Estimated by a model fitted to DFT

Within surrogate r2SCAN+rVV10, a FePt(101)/SrPd<sub>2</sub>(100) junction is found to have a work of separation per unit area of 2.43 J/m2.
Pna21 CdP2(100) on Pnma LaCrO3(100) was studied in surrogate r2SCAN+rVV10, where its work of separation per unit area equals 1.12 J/m2.
Within surrogate r2SCAN+rVV10, a NdB<sub>6</sub>(111)/Cr<sub>2</sub>AlC(0001) junction is found to have a work of separation per unit area of 4.05 J/m2.
a NaCl(110)/Ba<sub>2</sub>ZrO<sub>4</sub>(001) junction was studied in surrogate r2SCAN+rVV10, where its work of separation per unit area equals 0.52 J/m2.